Compound; Symmetry; Method; Remark; Result
YB12 on AlN(000-1); -; ML-r²SCAN with HSE06 band edges; this method failed a lab check; n-type SBH 1.4 eV
LaPdAlGe; Pmmm, No. 47; ML-r2SCAN meta-GGA; -; Drude plasma energy ħΩ_p 4.4 eV